Neural-network predictions for materials that may not exist (not first-principles results).

cubic GaP (110) on top of rhombohedral NaYS2 (10-14)
functional: ML-r²SCAN+rVV10 with HSE06 band edges
valence offset (film less substrate): 1.31 eV

amorphous Si52Ti48 oxynitride with 29% N
functional: an ML model of a learned potential
density: 3.31 g/cm³